Rough figures, taken from calculations and perturbed at random

approximate HSE06 predicts that the 1NN complex of Mg occupying one Hf site with a single O vacancy in HfO2 [Pca21] has a transition level below conduction band (-1/-2) of 1.57 eV. approximate r2SCAN gives interstitial Ga diffusion in AlN [P63mc] (wurtzite, charge +1) a migration energy (within the (0 0 1) plane) of 0.04 eV. approximate HSE06 gives one Si atom in place of a host Al atom as a nearest neighbour of a single Cl atom replacing O in α-Al2O3 a binding energy at E_F = mid-gap of -0.59 eV. approximate HSE06 gives a vacancy of Si next to interstitial O in beta-Si3N4 [P63/m] (remark: v_Si–O_i(-1) can rearrange into a lower defect; v_Si–O_i can rearrange into a lower defect; v_Si can rearrange into a lower defect) a binding energy (positive if they attract) (v_Si(-1) + O_i(0) → v_Si–O_i(-1)) of 2.64 eV. approximate HSE06 predicts that vacancy-mediated C diffusion in BN [F-43m] (zinc-blende, on N's site, paired with a vacancy of N, charge 0) has a long-range migration barrier (in all three dimensions) of 7.05 eV. approximate HSE06 gives a vacant Ge site next to interstitial Li in germanium (remark: the atom fills the vacancy) a binding energy evaluated at the valence band's top of 0.7 eV. approximate HSE06 gives a La_Hf substitution next to the oxygen vacancy in HfZrO4 [Pc] (an ordered alloy) an energy released by the reaction La_Hf(-1) + v_O(+1) → La_Hf–v_O(0) of 0.45 eV. approximate HSE06 gives Mg on Si's site in 4H-SiC a transition level above valence band (+1/0) of 0.97 eV. approximate HSE06 gives a complex of S substituting for O and Mg at a site normally held by Si at nearest-neighbour separation in alpha-quartz SiO2 a complex binding energy, Mg_Si(-2) + S_O(0) → Mg_Si–S_O(-2) of 0.85 eV. approximate HSE06 predicts that S on the O site paired with an O atom at an interstitial site in beta-Ga2O3 [C2/m] has a E_B (neutral) of 1.89 eV. approximate HSE06 gives a single Ga vacancy and substitutional Zn on the Ga site side by side in wurtzite GaN (remark: Zn_Ga–v_Ga(+1) can rearrange into a lower defect; the host may rearrange around Zn_Ga–v_Ga(+1); Zn_Ga–v_Ga(0) can rearrange into a lower defect; the host may rearrange around Zn_Ga–v_Ga(0); Zn_Ga–v_Ga can rearrange into a lower defect) a transition level for +1/0 relative to the VBM of 1.14 eV. approximate r2SCAN predicts that the +4 state of the interstitial Ti atom in bixbyite Y2O3 (remark: r2SCAN's barrier changed by -0.51 eV from the smaller supercell to the larger, so it may not be converged in the cell's size) has a migration energy (in all three dimensions) of 2.49 eV. approximate HSE06 predicts that the La_Zr-F_i pair in monoclinic ZrO2 [P21/c] (remark: La_Zr–F_i(+1) can rearrange into a lower defect; the host may rearrange around La_Zr–F_i(+1); a lower state of La_Zr–F_i(+1) may be missing; the host may rearrange around La_Zr–F_i(0)) has a thermodynamic charge transition level (+1/0) from the valence band of 0.54 eV. approximate HSE06 predicts that the Ga_Ti-Mg_Ti pair in rutile TiO2 [P42/mnm] (remark: sensitive to the host's soft mode; Ga_Ti–Mg_Ti(0) may not be converged) has a neutral binding energy of 0.01 eV. approximate HSE06 predicts that the Be_Ga-H_i pair in zinc-blende GaAs (remark: at or just beyond a band edge in HSE06) has a 0/-2 level, VBM-referenced of 1.41 eV. approximate HSE06 predicts that C on N's site next to a vacancy of O in sinoite (Si2N2O) (remark: at or just beyond a band edge in HSE06) has a -2/-3 charge-state transition energy above the VBM of 6.36 eV.